Rough figures, taken from calculations and perturbed at random.

The shift of the electron barrier that approximate r²SCAN (VASP, relaxed, spin orbit: False) assigns to an amorphous Ti₀.₅₀Si₀.₅₀ contact on Si (sample 21) with Sn in place of the Si atom at site 7 in the film (adjacent to 4 Ti and 4 Si) is -0.24 eV.
Approximate HSE predicts the transition level below conduction band (+3/+1) for the F–Ti complex (F_C–Ti_Si) in 4H-SiC to be 1.47 eV.
Modelling Cl migration by the vacancy mechanism in WSe2 (P63/mmc, bulk 2H, on Se's site, paired with a vacancy of Se, charge +1) with approximate r²SCAN, one finds that the top of the highest hop in which the guest moves is 2.4 eV.
Approximate r²SCAN+rVV10 with HSE06 band edges predicts the valence offset (film less substrate) for I-42m Cu2CdGeTe4(001) on I-42d AgInS2(101) to be about 1.10 eV.
In the case of the C–vacancy complex (C_O–Vac_O) in bixbyite In₂O₃ (Ia3̄, cubic) (remark: C_O–v_O(+8) may not be converged; the host may rearrange around C_O–v_O(+8); C_O(+6) may not be converged), the binding energy (positive if they attract) (C_O(+6) + v_O(+2) → C_O–v_O(+8)) from approximate r²SCAN is -2.30 eV.
The transition level above valence band (0/-1) obtained with approximate HSE for a Ta-for-Hf substitution (Ta_Hf) in o-HfO₂ (Pca2₁, orthorhombic) is 4.98 eV.
Modelling R-3c Ga2O3(01-12) on I41/amd SrCu2O2(100) with approximate r²SCAN+rVV10 with HSE06 band edges, one finds that the valence offset (film less substrate) is -2.20 eV.
The solute-vacancy binding energy (positive if they attract) for Mo-vacancy-assisted migration of Mo-site Ge in Mo, according to approximate r²SCAN, is about 0.45 eV.
The approximate r²SCAN migration barrier (within the (0 0 1) plane) for H migration by the interstitial mechanism in LaAlO3 (R-3c, rhombohedral, charge -1) is 1.28 eV.
Note that the approximate r²SCAN binding energy (positive if they attract) (Fe_Ga(0) + N_i(0) → Fe_Ga–N_i(0)) for Fe on Ga's site next to interstitial N in wurtzite GaN (P63mc) is about 1.19 eV.
Estimated top of the highest hop in which the guest moves for Ga-vacancy-assisted migration of Ga-site Sc in β-Ga₂O₃ (triply negative) (remark: r2SCAN's barrier changed by -0.47 eV from the smaller supercell to the larger, so it may not be converged in the cell's size) (approximate HSE): 2.4 eV.
For the arsenic dopant replacing germanium at site 3 of atomic plane 5 (coordinated by 3 Ge and 1 Si) at the interface between Si₀.₅Ge₀.₅ and amorphous Ti₀.₅₀(Si,Ge)0.50, sample 9, we find the approximate HSE06 (Ansatz, unrelaxed) segregation energy from the bulk to be about 0.1 eV.
Within approximate HSE, the binding energy (positive if they attract) (between neutral defects) for the Mg–Si complex (Mg_Ga–Si_Ga) in beta-Ga₂O₃ comes to about 3.60 eV.
